Estimated by a model fitted to DFT

monoclinic ZrO2, one Sc atom in place of a host Zr atom and Zr at a site normally held by O on neighbouring sites; ML-HSE06 (remark: shallow levels aren't counted); position of the +3/+1 level above the VBM: 3.3 eV